| formula | symmetry | case | theory | remark | result |
|---|---|---|---|---|---|
| VO(TeO3) | P21/c | at 300 K | ML-r2SCAN+U | - | κ_lat without phonon-isotope scattering 6 W/(m K) |
| Ga2PoSe2 (110) | I4_1md | from the bulk band edges | ML-r2SCAN+rVV10 | - | E_vac − E_VBM 5.4 eV |
| AlCu2NiBi2F14 | P2_1/c | - | ML-DFT (r2SCAN) | - | electron effective mass 19 m_0 |
| BiSnSbO6 (0001) | P-31c | from the bulk band edges | ML-hybrid DFT (HSE06) | - | E_vac − E_VBM 6.0 eV |
| Zr2Ti12Mn2Ge2Ru (0001) | P-3c1 | - | ML-r2SCAN+rVV10 | - | vacuum work function 3.5 eV |
| ZnIn2Se2S2 | P1 | S-site O (OS) | ML-r2SCAN+rVV10 with HSE06 band edges | further charges may be stable | trap level E_t − E_v (0/−1) 2.5 eV |
| trinickel boride in contact with silicon(100) | - | - | ML-r2SCAN with HSE06 band edges | this method failed a lab check | Schottky barrier height for electrons 0.5 eV |
| Co0.87Zr0.08B0.05 amorphous alloy | - | - | ML-DFT (r2SCAN) | a learned potential made the glass; the modulus is about 15% above a fully relaxed glass's | tensile modulus 149 GPa |